These calculated values have been blurred a little, so none is exact.

If you need the average segregation energy per defect for a Σ3 twist (110) grain boundary in Mo with its roomy atom taken out and S for its tight atom, approximate DFT (r2SCAN) gives -1.2 eV.
The value we adopt for the approximate DFT (r2SCAN) E_f^vac of diffusion of the Ge(Cu)-Va(Cu) complex in Cu is about 1.3 eV.
Within the approximate dielectric-dependent hybrid + spin-orbit coupling approximation, the valence band offset (PbZr0.5Ti0.5O3 relative to K0.5Ag0.5NbO3) for the junction between PbZrxTi1−xO3 (x = 0.5) and KxAg1−xNbO3 (x = 0.5) grown on PbSnO3(001) takes the value about 0.4 eV.
If approximate hybrid DFT (HSE06) is used for the O(N)–F(O) pair in sinoite (Si2N2O), the resulting metastable (2−/−) thermodynamic transition level below the conduction band edge is 2.01 eV.
Question: For Ge(i) migration in gallium arsenide (GaAs) (neutral), what is the 3D migration barrier in approximate hybrid DFT (HSE06)? Answer: about 1.04 eV.
At the approximate DFT (r2SCAN) level, the barrier to migration in the [0 0 1] direction for Sn(i) migration in polar orthorhombic HfO2 (+4 charge state) (remark: r2SCAN's barrier changed by +0.41 eV from the smaller supercell to the larger, so it may not be converged in the cell's size) is about 1.88 eV.
The approximate hybrid DFT (HSE06) prediction for the 2D migration barrier in the (0 0 1) plane of Ge(i) migration in bulk 2H-WSe2 (+2 charge state) (remark: r2SCAN's barrier changed by -0.14 eV from the smaller supercell to the larger, so it may not be converged in the cell's size) is about 0.94 eV.
For the P(Si)–F(O) pair in zircon (ZrSiO4), the metastable (+/2+) thermodynamic transition level above the valence band edge expected from approximate DFT (r2SCAN) is 3.18 eV.
At the approximate HSE06 + spin-orbit coupling level, the conduction band offset (GaAs relative to In0.0625Ga0.9375As0.8125P0.1875) for the junction between In0.0625Ga0.9375As0.8125P0.1875 and GaAs grown on GaAs(001) is 0.01 eV.
Method: approximate r2SCAN with HSE06 band edges; property: Schottky barrier height for electrons; structure: CoSi2 on Si(001), with segregated Al (remark: this method failed its lab check); value: about 0.51 eV.
According to approximate hybrid DFT (HSE06), the metastable (2−/−) thermodynamic transition level below the conduction band edge for the Ge(La)–Ge(La) pair in hexagonal La2O3 (P-3m1, no. 164) equals about 2.77 eV.
If you need the average segregation energy per defect for the Σ5(310) boundary of copper with its most spacious atomic site left vacant, approximate r2SCAN (Ansatz, relaxing) gives about -0.15 eV.
For the P(Ge)–B(Ge) pair in Ge, the approximate hybrid DFT (HSE06) association energy for Fermi energy at the valence band edge (positive = bound) is about 0.53 eV.
Approximate HSE06 + spin-orbit coupling | sample 13 of silicon contacted by amorphous Ti0.50Si0.50 with the Si atom at site 2 of plane 1 (adjacent to 2 Ti and 3 Si) replaced by S | dopant segregation energy referenced to the bulk | -1.50 eV
Approximate hybrid DFT (HSE06) | the Ti(Mo)–C(S) pair in molybdenite (MoS2) (P63/mmc, no. 194) | (2−/−) thermodynamic transition level below the conduction band edge | about 0.54 eV
The approximate PBE0 result for the (0/+) thermodynamic transition level above the valence band edge of the F(O)–Al(Zr) pair in ordered Hf0.5Zr0.5O2 (Pc, no. 7, atomically ordered alloy) is 1.1 eV.
Our approximate r2SCAN+rVV10 with HSE06 band edges estimate of the valence band offset (WTeS relative to PtTeS) for monolayer PtTeS stacked on monolayer WTeS (remark: this method failed a lab check: barrier for holes) is about -0.01 eV.
